Task: estimate the ML-r²SCAN result for VIr7 [I4/mmm].
Answer: predicted band gap 0.00 eV

Task: estimate the ML-r²SCAN result for Au4ZnAl2 [Pbam].
Answer: plasma frequency 6.39 eV